- orthorhombic LaNi6Sn6 (Immm): ML-r2SCAN interband ε_2 at 1.5 eV 24